Estimated by a model fitted to DFT

wurtzite ZnO, F on O's site next to La on Zn's site by ML-estimated HSE06 => binding energy (positive if they attract) (Fermi level at mid-gap) -0.45 eV
crystalline InGaZnO4, with Ga and Zn ordered in rows, Ge occupying one Ga site in the first coordination shell of Re at a site normally held by Ga by surrogate HSE06 => neutral binding energy 0 eV
β-SiC, calcium in place of one carbon atom paired with nitrogen on the carbon site by ML-HSE06 => fixed-charge binding energy (q = +1) 0.81 eV
litharge-type SnO, Al_Sn substitutional defect and an interstitial Li atom side by side by surrogate HSE06 => E_B (neutral) 0.71 eV
monoclinic ZrO2, one Ga atom in place of a host O atom in the first coordination shell of interstitial Mn by estimated HSE06 => defect-pair binding energy for Ga_O(+3) + Mn_i(+1) → Ga_O–Mn_i(+4) 0.25 eV
cubic GaAs, nearest-neighbor pair of Be on the Ga site and B at a Ga site by ML-estimated HSE06 => binding energy with pair and constituents neutral -0.07 eV
HfZrO4 (Pc), nearest-neighbor pair of the Hf vacancy and a Sr_Hf substitution, an ordered alloy by ML-HSE06 => stabilization energy of the pair in Sr_Hf(-2) + v_Hf(-4) → Sr_Hf–v_Hf(-6) -0.71 eV
wurtzite AlN, phosphorus on the nitrogen site next to a Zr_Al substitution by surrogate HSE06 => energy gain upon P_N(0) + Zr_Al(-1) → P_N–Zr_Al(-1) 0.49 eV
zinc-blende InP, Si at an In site beside substitutional Hf on the In sublattice by ML-HSE06 => binding energy of the complex formed via Hf_In(+1) + Si_In(+1) → Hf_In–Si_In(+2) -0.3 eV
C (Fd-3m), Be at a site normally held by C and a single Cu interstitial side by side by ML-HSE06 => equilibrium binding energy at the conduction band's bottom 1.3 eV
hexagonal La2O3, substitutional Sr on the La sublattice paired with interstitial Be by estimated HSE06 => binding energy (positive if they attract) (Sr_La(-1) + Be_i(0) → Sr_La–Be_i(-1)) 0.14 eV
MgO (Fm-3m), Na on Mg's site next to interstitial vanadium (V, which isn't a vacancy) by ML-predicted HSE06 hybrid DFT => binding energy Eb for n-type limit, EF = Ec (positive = bound) 0.24 eV